According to ML-r²SCAN, Mo in Al at 650 K has a ΔG_seg at grain boundaries of -0.34 eV.